Calculated results with some random noise added

With approximate HSE06 hybrid DFT, we obtain for interstitial H next to interstitial H in HfZrO4 (space group Pc) (an ordered alloy) a (0/2-) transition level above the valence band of 4.34 eV.